Surrogate-model predictions

| Formula | Theory | Remark | Work of separation [J/m²] |
|---|---|---|---|
| HfRu (100) on a SrZnO2 (100) substrate | ML-r2SCAN+rVV10 | this method failed a lab check: work of separation | 2.23 |
| Sn (110) on a BaHI (001) substrate | ML-r2SCAN+rVV10 | this method failed a lab check: work of separation | 0.24 |
| Re (0001) on top of Ta2C (0001) | ML-r2SCAN+rVV10 | this method has passed no lab check, and failed one on pairs that react | 5.77 |
| CuBSe2 (101) on a rhombohedral LaAlO3 (01-12) substrate | ML-r2SCAN+rVV10 | - | 1.34 |
| Ag (111) on a Gd2Sn2O7 (110) substrate | ML-r2SCAN+rVV10 | this method failed a lab check: work of separation | 0.72 |
| Pnma PtSi(100) on P4/mmm CuAu(101) | ML-r2SCAN+rVV10 | - | 2.57 |
| V (110) on a Th (111) substrate | ML-r2SCAN+rVV10 | - | 3.13 |
| RbYS2 (0001) on an As2Te3 (001) substrate | ML-r2SCAN+rVV10 | - | 0.32 |
| Pd13Te3 (111) on a TiRe (111) substrate | ML-r2SCAN+rVV10 | - | 5.29 |
| SrCl2 (110) on a SrO (100) substrate | ML-r2SCAN+rVV10 | - | 0.58 |
| Fm-3m Rh(111) on Pm-3m ZrRh3(110) | ML-r2SCAN+rVV10 | - | 4.41 |
| SrIn2P2 (0001) on an Ag2O3 (110) substrate | ML-r2SCAN+rVV10 | - | 3.34 |
| Y2C3 (100) on a Bi2OS2 (001) substrate | ML-r2SCAN+rVV10 | this method failed a lab check: work of separation | 1.93 |
| SrHg (100) on a TiSi2 (111) [Fddd] substrate | ML-r2SCAN+rVV10 | - | 1.93 |
| Co (0001) on top of MgF2 (100) | ML-r2SCAN+rVV10 | this method failed a lab check: a work of adhesion's change between two substrates | 0.37 |
| Os (0001) on top of ThO2 (111) | ML-r2SCAN+rVV10 | this method failed a lab check: a work of adhesion's change between two substrates | 1.21 |